The numbers that follow are not calculations or measurements: all are machine-learned estimates of what the specified method would give. Some random noise has been added.

At the ML-estimated HSE06 level, the binding energy (energy released when two neutral defects form a neutral pair) for interstitial Hf immediately neighbouring one Si atom in place of a host Zn atom in zinc-blende ZnSe is 1.5 eV.
According to ML-estimated r2SCAN, the interface segregation energy for In at a site normally held by Si at the interface of Ru2Si on SiGe(001) (remark: an idealized interface) equals about -1.19 eV.
When a pair of adjacent defects in Si2N2O (Cmc21) comprising Pd occupying one N site and one Fe atom in an interstitial position is treated with ML-estimated HSE06, the pair stabilization energy (energy saved by combining two neutral defects into a neutral complex) is 3.70 eV.
With exchange and correlation described by ML-estimated HSE06, the neutral binding energy (referenced to the two isolated neutral defects, positive if pairing is favoured) for a vacancy left by a missing In atom immediately neighbouring one Al atom in place of a host Ga atom in InGaAs2 (P-4m2) is about 0.1 eV.
According to ML-estimated r2SCAN+rVV10, the work of separation for an interface holding S at an areal density of 7.6 nm^-2 between AgMg(110) and bixbyite-type In2O3(110) (remark: this method failed a lab check: a work of adhesion's change between two substrates) equals about 1.6 J/m2.
The ML-estimated r2SCAN value of the segregation energy (dopant energy at the best interface site minus that inside the semiconductor) for In on a host lattice site at the interface of Ge(111) with an overlayer of WGe2 (remark: an idealized interface) is -0.76 eV.
Next is In at a site normally held by Ge and one S atom in place of a host Si atom on neighbouring sites in SiGe (F-43m), where ML-estimated HSE06 puts the association energy (energy released on pairing, with all species neutral) at 2.2 eV.
In ML-estimated HSE06, the stepwise interstitial binding energy associated with the complex formed when an interstitial N atom joins a vacant site bordered by one Bi in substitutional positions in Ge (Fd-3m) (remark: all defects neutral) is 2.8 eV.
The ML-estimated HSE06 functional places the interstitial-to-cluster binding energy for the O_i defect added to a monovacancy with two Al substituted in its first shell in silicon (remark: all defects neutral) at 3.0 eV.
Within ML-estimated HSE06, the sequential binding energy (energy with which the preformed neutral cluster holds one further neutral interstitial) for interstitial Nb attached to a complex of one vacancy and two As on adjoining lattice sites in silicon comes to about 2.35 eV.
The ML-estimated r2SCAN number for the separation energy per unit area (after relaxation, impurity kept on the side that minimizes the energy) of the Pb(001)/WSi2(110) (molybdenum disilicide structure) junction incorporating S at a coverage of 1.58 ML (remark: not checked against measurements) is 0.7 J/m².
We report the ML-estimated r2SCAN interfacial segregation energy for one Cu atom in an interstitial position at the interface of VIr3 on Ge(001) (remark: an idealized interface) as -1.83 eV.
For an interstitial Ti atom and an extra Na atom between lattice sites side by side in silicon (remark: all defects neutral), ML-estimated HSE06 gives the defect-pair binding energy as 0.83 eV.
We consider SiGe, ordered as zinc blende (the real alloy is random) with an extra Sc atom between lattice sites sitting right next to Be substituting for Si (remark: all defects neutral), for which the ML-estimated HSE06 pairwise binding energy is about 2.2 eV.
Checked the ML-estimated HSE06 defect-pair binding energy (all species neutral, positive for attraction) for the 1NN complex of Cd occupying one Si site with the F-on-Si substitution in silicon and got 2.52 eV.
